Values estimated by a neural network for known or invented materials:

AlAsMg2Te2 (space group P6_3mc, #186), (10-10) face; ML-r2SCAN+rVV10; surface energy γ 0.5 J/m²